Values estimated by a neural network (not first-principles results).

formula & functional & remark & modulus of elasticity in tension [GPa] \\
\hline
amorphous Ge24Sb21Te55 & ML-r2SCAN+rVV10 & a learned potential made the glass & 23.5 \\
a-As$_{33}$Se$_{32}$Ge$_{23}$Ga$_{12}$ & ML-r2SCAN+rVV10 & a learned potential made the glass & 36.1 \\
a-B$_{70}$C$_{26}$N$_{4}$ (2.503 g/cc) & ML-r2SCAN+rVV10 & a learned potential made the glass & 369 \\
amorphous Ti91Mg9 oxide & ML-r2SCAN+rVV10 & a learned potential made the glass & 124 \\
amorphous Zr77B19Mo4 & ML-DFT-r2SCAN & a learned potential made the glass; the modulus is about 15% above a fully relaxed glass's & 85 \\
a-Se$_{54}$Ag$_{38}$W$_{8}$ & ML-r2SCAN+rVV10 & a learned potential made the glass & 32.5 \\
a-B$_{22}$N$_{8}$Si$_{70}$ (2.483 g/cc) & ML-r2SCAN+rVV10 & a learned potential made the glass & 141 \\
Co$_{79}$B$_{11}$Al$_{10}$ metallic glass & ML-DFT-r2SCAN & a learned potential made the glass; the modulus is about 15% above a fully relaxed glass's & 159 \\
amorphous Sb10Se90 & ML-r2SCAN+rVV10 & a learned potential made the glass & 13.1 \\
a-Si$_{0.75}$Te$_{0.25}$O$_{1.06}$N$_{0.62}$ & ML-r2SCAN+rVV10 & a learned potential made the glass & 99 \\
a-Si$_{0.98}$Mg$_{0.02}$O$_{1.62}$N$_{0.24}$ & ML-r2SCAN+rVV10 & a learned potential made the glass & 89 \\
a-Hf$_{0.59}$Y$_{0.41}$O$_{1.35}$N$_{0.3}$ & ML-r2SCAN+rVV10 & a learned potential made the glass & 133 \\
a-HfO$_{2}$-ZrO$_{2}$-B$_{2}$O$_{3}$ (molar ratio 52.2:39.1:8.7) & ML-r2SCAN+rVV10 & a learned potential made the glass & 134 \\
a-La$_{2}$O$_{3}$-Al$_{2}$O$_{3}$ (molar ratio 88:12) & ML-r2SCAN+rVV10 & a learned potential made the glass & 80 \\
a-ZrO$_{2}$-TiO$_{2}$-HfO$_{2}$ (molar ratio 65:27:8) & ML-r2SCAN+rVV10 & a learned potential made the glass & 138 \\
Ni$_{73}$La$_{20}$Si$_{7}$ metallic glass & ML-DFT-r2SCAN & a learned potential made the glass; the modulus is about 15% above a fully relaxed glass's & 76 \\
a-ZnO-HfO$_{2}$-SiO$_{2}$ (molar ratio 44:30:26) & ML-r2SCAN+rVV10 & a learned potential made the glass & 100 \\
a-HfO$_{2}$-SiO$_{2}$-ZrO$_{2}$ (molar ratio 87:8:5) & ML-r2SCAN+rVV10 & a learned potential made the glass & 144 \\
amorphous Al64Si18Zr18 oxynitride with 33% N & ML-r2SCAN+rVV10 & a learned potential made the glass & 163 \\
amorphous Fe56Co35B9 & ML-DFT-r2SCAN & a learned potential made the glass; the modulus is about 15% above a fully relaxed glass's & 159 \\
amorphous Ge22Sb55S10Te13 & ML-r2SCAN+rVV10 & a learned potential made the glass & 32.3 \\
amorphous W64Ge36 & ML-DFT-r2SCAN & a learned potential made the glass; the modulus is about 15% above a fully relaxed glass's & 157 \\
a-B$_{2}$O$_{3}$-Sc$_{2}$O$_{3}$-SiO$_{2}$ (molar ratio 67.6:22.9:9.5) & ML-r2SCAN+rVV10 & a learned potential made the glass & 60 \\
amorphous Sb42Se58 & ML-r2SCAN+rVV10 & a learned potential made the glass & 19.3 \\
a-La$_{2}$O$_{3}$-Bi$_{2}$O$_{3}$ (molar ratio 68:32) & ML-r2SCAN+rVV10 & a learned potential made the glass & 59 \\
a-SrO-MgO (molar ratio 82:18) & ML-r2SCAN+rVV10 & a learned potential made the glass & 57 \\
a-As$_{40}$Te$_{32}$Se$_{28}$ & ML-r2SCAN+rVV10 & a learned potential made the glass & 17.3 \\
a-Se$_{51}$Ge$_{44}$In$_{5}$ & ML-r2SCAN+rVV10 & a learned potential made the glass & 30.9 \\
Cu$_{58}$Si$_{31}$Ti$_{11}$ metallic glass & ML-DFT-r2SCAN & a learned potential made the glass; the modulus is about 15% above a fully relaxed glass's & 118 \\
a-Ga$_{2}$O$_{3}$-HfO$_{2}$-PbO (molar ratio 35.1:59.5:5.4) & ML-r2SCAN+rVV10 & a learned potential made the glass & 121 \\
amorphous Si56Fe21Zr12Al11 oxide & ML-r2SCAN+rVV10 & a learned potential made the glass & 72 \\
amorphous Cu76La24 oxide & ML-r2SCAN+rVV10 & a learned potential made the glass & 73 \\